Rough figures, taken from calculations and perturbed at random

{"formula": "GaN", "case": "Cl in interstitial configuration in charge state +1, wurtzite", "xc": "approximate r2SCAN", "migration barrier (in all three dimensions) [eV]": 0.46}
{"formula": "SiC", "sg": "F-43m", "case": "+1 state of the N_Si-V_Si pair, 3C, unpaired electrons: 2", "xc": "approximate HSE06", "remark": "In r2SCAN a form with the empty site further from the guest, or the host further rearranged, lies up to 0.4 eV below the lowest compact form; In r2SCAN the search met a form with two or more host atoms on other elements' sites, 6.0 eV under the path's top; The r2SCAN search in 128 sites also met a path whose top is at only about 4.5 eV", "migration energy (in all three dimensions) [eV]": 5.88}
{"formula": "HfO2", "sg": "Pca21", "case": "Na migration by the interstitial mechanism, polar orthorhombic, charge +1", "xc": "approximate r2SCAN", "remark": "2 of the search's elastic bands or relaxations gave no result, which could hide a lower path", "migration energy (along [0 0 1]) [eV]": 2.26}